| Compound | Symmetry | Functional | Result |
|---|---|---|---|
| CsGeAs | P6_3mc | ML-r2SCAN+rVV10 | bulk modulus 31 GPa |
| Sc5PtIn6 | Immm | ML-DFT (r2SCAN) | localized surface plasmon resonance quality factor −ε1/ε2 at 633 nm 0.0 |